Neural-network predictions for possibly hypothetical materials (not calculations).

Task: estimate the ML-HSE06 result for YbIr3Ni (Cmcm).
Answer: estimated band gap E_g 0.00 eV

Task: estimate the ML-r2SCAN+rVV10 result for a CoGa3(100)/SiO2(001) (I-42d) stack (remark: this method failed a lab check).
Answer: W_sep 1.75 J/m2

Q: What does ML-r2SCAN give for a (101)-oriented surface of intermetallic Y2CuMn2 (C2/m)?
A: The E_vac − E_F is 3.18 eV.

Task: estimate the ML-HSE06 result for HoSeBr (Pmmn) (remark: 4f levels left out).
Answer: estimated band gap E_g 3.17 eV

Task: estimate the ML-r2SCAN with HSE06 band edges result for H on Cl's site in C13H19ClO3 (P21) (in the growth that favours it most) (remark: further charges may be stable).
Answer: defect formation energy with E_F halfway between the VBM and CBM 0.79 eV

Q: What does ML-r2SCAN+rVV10 with HSE06 band edges give for cubic TaN(100)/MgB9N(0001) (remark: this method failed a lab check)?
A: The Schottky barrier to the conduction band is 1.20 eV.

Q: What does ML-r2SCAN+rVV10 with HSE06 band edges give for the Cu(111)/InTaO4(010) interface?
A: The Schottky barrier to the conduction band is 1.98 eV.

Task: estimate the ML-r2SCAN result for the interchange of one Ga atom and one Ru atom in intermetallic ZrRuGa3 (Pm-3m) (charge: 0).
Answer: close anti-site pair energy 1.60 eV

Q: What does ML-r2SCAN+rVV10 give for a (110)-oriented surface of Be7ZnCu14Si8Rh2S32 (I222)?
A: The surface energy σ is 0.72 J/m2.

Task: estimate the ML-r2SCAN result for a (10-10)-oriented surface of HfTiSnC (hafnium titanium tin carbide) (P6_3mc).
Answer: E_vac − E_F 3.82 eV

Task: estimate the ML-r2SCAN with HSE06 band edges result for Si on N's site in Ba2Be4Ge3N8 (I4/mcm) (in the growth that favours it most) (remark: further charges may be stable).
Answer: defect formation energy with E_F halfway between the VBM and CBM 5.70 eV

Q: What does ML-r2SCAN give for a (10-14)-oriented surface of TlKCl2 (thallium potassium chloride) (R-3m)?
A: The ionization potential (IP) is 5.80 eV.

Task: estimate the ML-r2SCAN+rVV10 result for the TaNi2TeSe homobilayer (remark: this method failed a lab check).
Answer: work of separation W_sep 0.366 J/m2

Q: What does ML-r2SCAN give for LaCo5 on InGaP2(001)?
A: The interfacial energy σ is -0.84 J/m2.

Task: estimate the ML-r2SCAN result for Na2PbP2O7 (P-1) (remark: without LO-TO splitting).
Answer: highest-frequency Γ mode without LO–TO splitting 1168 cm⁻¹

Q: What does ML-r2SCAN+rVV10 give for melt-quenched amorphous Ta2O5–HfO2 (66.7 mol% Ta2O5, 33.3 mol% HfO2) (remark: a learned potential made the glass)?
A: The formation energy per atom is -3.15 eV/atom.

Task: estimate the ML model of the study of adsorption in HSE06+D4 (starting from r2SCAN's structures) result for the (001) surface of La5RhTe4 (P-42m).
Answer: oxygen adsorption energy E_ads at the HSE06-D4 level -1.90 eV

Task: estimate the ML-r2SCAN+rVV10 result for a Li(110)/Ba4Sb2O(001) stack (remark: this method failed a lab check).
Answer: W_sep 0.57 J/m2

Task: estimate the ML-r2SCAN+rVV10 result for amorphous Al49Si34Co17 oxide (remark: a learned potential made the glass).
Answer: dens. 3.05 g cm⁻³

Task: estimate the ML-r2SCAN result for Ba2DyAsO6 (Fm-3m).
Answer: r2SCAN-calculated ε_inf 4.11

Q: What does ML-r2SCAN+rVV10 with HSE06 band edges give for a substitutional Fe impurity at the Ga site (FeGa) in ordered Ga0.2Al0.8Sb (Imm2) (Δμ at the growth limit of lowest defect ΔH_f) (remark: further charges may be stable)?
A: The defect formation energy with E_F halfway between the VBM and CBM is 1.18 eV.

Task: estimate the ML-r2SCAN+rVV10 with HSE06 band edges result for a rhombohedral CuAlO2(11-20)/PrAlO3(10-14) heterostructure (remark: 4f levels left out).
Answer: valence band discontinuity ΔE_v (positive if higher in CuAlO2) 2.39 eV

Q: What does ML-RPBE give for the (100) surface of HfS3Al2 (C2/m)?
A: The RPBE-calculated chlorine adsorption energy ΔE_Cl* is -1.06 eV.

Q: What does ML-r2SCAN give for the (210) surface of CaAu2Ga (Pnma)?
A: The surface energy σ is 0.85 J/m2.